Co2CdSnSe4 (space group I-42m), point defect Pt_Cd; ML-r2SCAN with HSE06 band edges (remark: further charges may be stable); (+1/0) donor level above the valence band: 0.31 eV
Ag5TiCo6 (space group C2/m); ML-r2SCAN meta-GGA; bulk elastic modulus: 129 GPa
BaMgAl9Fe43 (space group R3m); ML-r2SCAN, quasi-harmonic to first order; r²SCAN orientation-averaged coefficient of linear thermal expansion at 300 K: 11.8 ppm/K
Zr8Sc14Ge42IrAu (space group P6/mmm), scandium–zirconium anti-site defect pair, charge: 0; ML-r2SCAN meta-GGA; formation energy of a close antisite pair: 0.00 eV